Values estimated by a neural network for real and hypothetical materials:

ML-HSE06 run on monoclinic diyttrium trisulfate (P2₁/c) finished: estimated bandgap = 7.66 eV
ML-HSE06 run on CaMo2O4 (Fd-3m) finished: estimated bandgap = 2.77 eV
ML-HSE06 run on orthorhombic calcium nickel arsenide Ca₂Ni₂As (Immm) finished: estimated bandgap = 0.00 eV
ML-HSE06 run on triclinic lithium nickel manganese oxide Li₅Ni₃Mn₂O₁₀ (P1) finished: estimated bandgap = 2.05 eV